Estimates for ideal, clean interfaces

When Pm-3n V3Sn(100) on R-3m GaGeTe(0001) is calculated with ML-predicted r²SCAN+rVV10 (remark: this method failed a lab check: work of separation), the work of separation per unit area is 1.33 J/m^2.

We ran ML-predicted r²SCAN+rVV10 on the Sr-ended SrHfO3(010)/Mg(0001) interface (remark: this method failed a lab check: a work of adhesion's change between two substrates) and found that its interface separation energy is 0.73 J/m^2.

We ran ML-predicted r²SCAN+rVV10 on tetragonal WSi2(001) deposited on cubic ZnS(110) (remark: this method failed a lab check: work of separation) and found that its work of separation per unit area is 1.26 J/m^2.

When hexagonal Zr5Si3(0001) deposited on trigonal HfTe2(0001) is calculated with ML-predicted r²SCAN+rVV10, the work of separation per unit area is 1.56 J/m^2.

When I4/mcm AgAuF4(100) on Fm-3m BaO(100) is calculated with ML-predicted r²SCAN+rVV10, the work of separation per unit area is 0.95 J/m^2.

We ran ML-predicted r²SCAN+rVV10 on cubic K2PtCl6(110) deposited on rhombohedral MgAl2Se4(0001) and found that its work of separation per unit area is 0.15 J/m^2.

When Pm-3m YbPd(110) on Ibam Ba2ZnAs2(110) is calculated with ML-predicted r²SCAN+rVV10 (remark: this method failed a lab check: work of separation), the work of separation per unit area is 0.95 J/m^2.

When cubic NiMnSb(110) deposited on cubic Cu(110) is calculated with ML-predicted r²SCAN+rVV10, the work of separation per unit area is 2.48 J/m^2.

When TiSi2(001) [Fddd] deposited on cubic ZrN(100) is calculated with ML-predicted r²SCAN+rVV10, the work of separation per unit area is 2.15 J/m^2.

When cubic Li3NbO4(100) deposited on orthorhombic Sr2In2O5(100) is calculated with ML-predicted r²SCAN+rVV10, the work of separation per unit area is 1.1 J/m^2.

We ran ML-predicted r²SCAN+rVV10 on I-42d AgAlTe2(103) on P-4m2 InGaSb2(100) [zincblende (110)] and found that its work of separation per unit area is 0.6 J/m^2.

We ran ML-predicted r²SCAN+rVV10 on P42/mnm ZnF2(100) on P42/mnm GeO2(100) and found that its work of separation per unit area is 0.28 J/m^2.